Learned estimates of DFT results (not calculations):

When Sr3Bi6TeSO12 (space group R-3m) is calculated with ML-r²SCAN+rVV10 (remark: without LO-TO splitting), the top optical phonon is 734 cm-1.
When BaCo5 (space group P6/mmm) is calculated with ML-r2SCAN (remark: without LO-TO splitting), the top optical phonon is 288 cm-1.